Estimates for ideal, clean interfaces

[ML-r2SCAN+rVV10] iridium oxide (100)/ruthenium dioxide (110) stack: work of separation = 1.3 J/m2
[ML-r2SCAN+rVV10] ruthenium (10-10)/thorium(IV) nitride (0001) stack (remark: this method failed a lab check: work of separation): work of separation = 2.64 J/m2
[ML-r2SCAN+rVV10] β-Co (110)/palladium (111) stack: work of separation = 4.03 J/m2
[ML-r2SCAN+rVV10] osmium (0001)/dimolybdenum boride (101) interface (remark: this method has passed no lab check, and failed one on pairs that react): work of separation = 5.39 J/m2
[ML-r2SCAN+rVV10] dimolybdenum carbide (010)/Nb2Se (001) stack: work of separation = 2.77 J/m2
[ML-r2SCAN+rVV10] tungsten (110)/yttrium monosilicide (010) interface (remark: this method has passed no lab check, and failed one on pairs that react): work of separation = 2.66 J/m2
[ML-r2SCAN+rVV10] IrGe4 (0001)/Cr3C (010) stack: work of separation = 4.25 J/m2
[ML-r2SCAN+rVV10] Fm-3m Th(100) on P-3m1 HfS2(0001) (remark: this method failed a lab check: work of separation): work of separation = 1.65 J/m2
[ML-r2SCAN+rVV10] P-3m1 Zr5Te6(10-11) on C2/m SrBi2O4(100) (remark: this method failed a lab check: work of separation): work of separation = 0.42 J/m2
[ML-r2SCAN+rVV10] Pnma Ir3Si4(100) on P4/mmm MnPt(110): work of separation = 3.45 J/m2
[ML-r2SCAN+rVV10] vanadium (110)/indium germanate (010) stack (remark: this method failed a lab check: work of separation): work of separation = 3.06 J/m2
[ML-r2SCAN+rVV10] TaRu (110)/SrZnF4 (101) stack (remark: this method failed a lab check: work of separation): work of separation = 2.18 J/m2
[ML-r2SCAN+rVV10] silicon (111)/BaTiSi3O9 (0001) stack: work of separation = 2.39 J/m2
[ML-r2SCAN+rVV10] P42/mnm CoGa3(111) on P6/mmm AlB2(0001): work of separation = 2.38 J/m2
[ML-r2SCAN+rVV10] PdCu3 (110)/nickel germanide (001) stack: work of separation = 3.15 J/m2
[ML-r2SCAN+rVV10] cubic zirconia (111)/chromium germanium telluride (0001) stack: work of separation = 0.29 J/m2